Estimated by a model fitted to DFT

Ta2Si (101) [I4/mcm] deposited on CuAu3 (100) [Pm-3m] by estimated r²SCAN+rVV10 → work of separation 3.7 J/m²
MnSb (10-10) [P63/mmc] deposited on BaZnF4 (010) [Cmc21] by estimated r²SCAN+rVV10 (remark: this method failed a lab check: work of separation) → work of separation 0.4 J/m²
R-3 CrCl3(0001) on Pnma GdAlO3(110) by estimated r²SCAN+rVV10 → work of separation 0.5 J/m²
Nb2AlC (0001) [P63/mmc] deposited on ZrO2 (101) [P42/nmc] by estimated r²SCAN+rVV10 (remark: this method failed a lab check: work of separation) → work of separation 2.2 J/m²
Fd-3m Ge(111) on I41/a SrMoO4(101) by estimated r²SCAN+rVV10 → work of separation 0.6 J/m²
Pt3Te4 (0001) [R-3m] deposited on LaZn (111) [Pm-3m] by estimated r²SCAN+rVV10 → work of separation 1.5 J/m²
Pm-3m HfRu(110) on I4/mmm Pt2Si(100) by estimated r²SCAN+rVV10 → work of separation 4.1 J/m²
Nb5Ge3 (110) [I4/mcm] deposited on HfMo2 (110) [Fd-3m] by estimated r²SCAN+rVV10 → work of separation 5 J/m²
FeAl3Si2 (110) [Pbcn] deposited on SrCl2 (111) [Fm-3m] by estimated r²SCAN+rVV10 (remark: this method failed a lab check: work of separation) → work of separation 0.4 J/m²
NaI (100) [Fm-3m] deposited on Cs2PtCl6 (100) [Fm-3m] by estimated r²SCAN+rVV10 → work of separation 0.1 J/m²
Pd (111) deposited on TiSi2 (111) (C54 structure) by estimated r²SCAN+rVV10 (remark: this method has passed no lab check, and failed one on pairs that react) → work of separation 4 J/m²
PtCoO2 (0001) [R-3m] deposited on TiS2 (0001) [P-3m1] by estimated r²SCAN+rVV10 (remark: this method failed a lab check: work of separation) → work of separation 3.3 J/m²
DyH2 (110) [Fm-3m] deposited on Ac (100) [Fm-3m] by estimated r²SCAN+rVV10 → work of separation 1.2 J/m²
P42/mnm MoO2(100) on Im-3m Li(100) by estimated r²SCAN+rVV10 → work of separation 1.9 J/m²
YPd3 (111) [Pm-3m] deposited on Pd2Ge (11-21) [P-62m] by estimated r²SCAN+rVV10 → work of separation 3 J/m²
TaN (10-10) [P-62m] deposited on NiSb (10-10) [P63/mmc] by estimated r²SCAN+rVV10 → work of separation 2.5 J/m²
YRh2 (111) [Fd-3m] deposited on AgCl (100) [Fm-3m] by estimated r²SCAN+rVV10 (remark: this method failed a lab check: work of separation) → work of separation 2.4 J/m²
I4/mmm In(101) on Fm-3m Au(100) by estimated r²SCAN+rVV10 → work of separation 2.1 J/m²
TbZn (111) [Pm-3m] deposited on Nb2O5 (100) [C2/c] by estimated r²SCAN+rVV10 (remark: this method failed a lab check: work of separation) → work of separation 2.7 J/m²
Pm-3m LaMg(110) on P-3m1 Ta2C(0001) by estimated r²SCAN+rVV10 → work of separation 2.9 J/m²
HoRh (100) [Pm-3m] deposited on TbMg (100) [Pm-3m] by estimated r²SCAN+rVV10 → work of separation 3.3 J/m²
P63/mmc MoTe2(0001) on Pmc21 AlGaN2(010) [wurtzite (10-10)] by estimated r²SCAN+rVV10 → work of separation 0.5 J/m²
W (100) [Im-3m] deposited on ScPt (110) [Pm-3m] by estimated r²SCAN+rVV10 → work of separation 4 J/m²
Ta2C (0001) [P-3m1] deposited on SnWO4 (010) [Pnna] by estimated r²SCAN+rVV10 (remark: this method failed a lab check: work of separation) → work of separation 1.6 J/m²